{"formula": "NbBi2In", "sg": "P4/mmm", "xc": "ML-r²SCAN", "bulk modulus [GPa]": 68}
{"formula": "AlGaMnS4", "sg": "C2/c", "xc": "ML-r²SCAN", "bulk modulus [GPa]": 71}
{"formula": "LaGe2SbP2", "sg": "P21/m", "xc": "ML-r²SCAN", "bulk modulus [GPa]": 59}
{"formula": "ordered InBiTe1.5Se1.5P", "sg": "Ibam", "xc": "ML-r²SCAN", "bulk modulus [GPa]": 23.0}
{"formula": "Zr2Co2Ga3Cd7", "sg": "Pmm2", "xc": "ML-r²SCAN", "bulk modulus [GPa]": 86}
{"formula": "Co3Cr2FeSi4", "sg": "P-4m2", "xc": "ML-r²SCAN", "bulk modulus [GPa]": 186}
{"formula": "scandium pyrogermanate", "sg": "P21/c", "xc": "ML-r²SCAN", "bulk modulus [GPa]": 143}
{"formula": "Ru3Ti2Zr", "sg": "P-3m1", "xc": "ML-r²SCAN", "bulk modulus [GPa]": 217}
{"formula": "Bi2IO4Sc", "sg": "P4/mmm", "xc": "ML-r2SCAN+rVV10", "bulk modulus [GPa]": 85}
{"formula": "Ni2AlP", "sg": "P21/c", "xc": "ML-GGA-PBEsol", "bulk modulus [GPa]": 169}
{"formula": "Ag2La3Sr4Zn10", "sg": "Pnnm", "xc": "ML-r²SCAN", "bulk modulus [GPa]": 41.7}
{"formula": "Lu2GeS", "sg": "R-3m", "xc": "ML-r²SCAN", "bulk modulus [GPa]": 82}